{"compound": "non-crystalline Ga₀.₅₆Si₀.₄₄O₁.₇₂", "method": "ML-r²SCAN+rVV10", "remark": "a learned potential made the glass", "mass per unit volume [g/cm3]": 3.59}
{"compound": "amorphous Si28In10Te58Se4", "method": "ML-r²SCAN+rVV10", "remark": "a learned potential made the glass", "mass per unit volume [g/cm3]": 4.56}
{"compound": "non-crystalline Al₀.₅₃Co₀.₂₃N₀.₂₄", "method": "ML-DFT (r2SCAN)", "remark": "a learned potential made the glass", "mass per unit volume [g/cm3]": 4.03}
{"compound": "non-crystalline As₀.₄₂Sb₀.₁₃Te₀.₃Se₀.₁₅", "method": "ML-r²SCAN+rVV10", "remark": "a learned potential made the glass", "mass per unit volume [g/cm3]": 5.27}
{"compound": "amorphous Al57B26Co12Ca5 oxide", "method": "ML-r²SCAN+rVV10", "remark": "a learned potential made the glass", "mass per unit volume [g/cm3]": 3.05}
{"compound": "non-crystalline Ag₀.₂₁Ge₀.₃₇Te₀.₁₇Se₀.₂₅", "method": "ML-r²SCAN+rVV10", "remark": "a learned potential made the glass", "mass per unit volume [g/cm3]": 5.99}
{"compound": "amorphous La64Cu24Bi12 oxide", "method": "ML-r²SCAN+rVV10", "remark": "a learned potential made the glass", "mass per unit volume [g/cm3]": 6.47}
{"compound": "a-Co₀.₆₁Cr₀.₁₄Zr₀.₀₈B₀.₁₇", "method": "ML-DFT (r2SCAN)", "remark": "a learned potential made the glass", "mass per unit volume [g/cm3]": 7.82}
{"compound": "non-crystalline B₀.₄₆Sr₀.₃₄Al₀.₁₆Bi₀.₀₄O₁.₃₃", "method": "ML-r²SCAN+rVV10", "remark": "a learned potential made the glass", "mass per unit volume [g/cm3]": 3.61}
{"compound": "non-crystalline Ti₀.₇Al₀.₁₆Ta₀.₁Nb₀.₀₄O₁.₉₉", "method": "ML-r²SCAN+rVV10", "remark": "a learned potential made the glass", "mass per unit volume [g/cm3]": 4.40}
{"compound": "amorphous S67W17Sn16 oxide", "method": "ML-r²SCAN+rVV10", "remark": "a learned potential made the glass", "mass per unit volume [g/cm3]": 3.89}
{"compound": "amorphous Ga67Zr33 oxide", "method": "ML-r²SCAN+rVV10", "remark": "a learned potential made the glass", "mass per unit volume [g/cm3]": 5.27}
{"compound": "non-crystalline Ga₀.₀₆S₀.₉₄", "method": "ML-r²SCAN+rVV10", "remark": "a learned potential made the glass", "mass per unit volume [g/cm3]": 2.14}
{"compound": "amorphous Co70Hf17B13", "method": "ML-DFT (r2SCAN)", "remark": "a learned potential made the glass", "mass per unit volume [g/cm3]": 10.31}
{"compound": "a-Co–Fe–B (50 at.% Co, 30 at.% Fe and 20 at.% B)", "method": "ML-DFT (r2SCAN)", "remark": "a learned potential made the glass", "mass per unit volume [g/cm3]": 7.98}
{"compound": "amorphous W58As42 oxide", "method": "ML-r²SCAN+rVV10", "remark": "a learned potential made the glass", "mass per unit volume [g/cm3]": 4.96}
{"compound": "amorphous Si77Ni23 oxide", "method": "ML-r²SCAN+rVV10", "remark": "a learned potential made the glass", "mass per unit volume [g/cm3]": 2.57}
{"compound": "non-crystalline Mg₀.₈₉Zr₀.₁₁O₁.₁₁", "method": "ML-r²SCAN+rVV10", "remark": "a learned potential made the glass", "mass per unit volume [g/cm3]": 3.33}
{"compound": "non-crystalline Ge₀.₅₃Zr₀.₃₂W₀.₁₅O₂.₁₅", "method": "ML-r²SCAN+rVV10", "remark": "a learned potential made the glass", "mass per unit volume [g/cm3]": 4.64}
{"compound": "a-Mo₀.₆₃Ni₀.₃₇", "method": "ML-DFT (r2SCAN)", "remark": "a learned potential made the glass", "mass per unit volume [g/cm3]": 9.86}
{"compound": "non-crystalline Si₀.₄₉B₀.₂₇Al₀.₂₄O₁.₇₄₅", "method": "ML-r²SCAN+rVV10", "remark": "a learned potential made the glass", "mass per unit volume [g/cm3]": 2.22}
{"compound": "non-crystalline Hf₀.₂Sn₀.₁₅B₀.₆₅", "method": "ML-DFT (r2SCAN)", "remark": "a learned potential made the glass", "mass per unit volume [g/cm3]": 8.48}
{"compound": "amorphous Si44Ta39La17 oxide", "method": "ML-r²SCAN+rVV10", "remark": "a learned potential made the glass", "mass per unit volume [g/cm3]": 5.23}
{"compound": "non-crystalline Sn₀.₇₄Ta₀.₂₆O₂.₁₃", "method": "ML-r²SCAN+rVV10", "remark": "a learned potential made the glass", "mass per unit volume [g/cm3]": 6.94}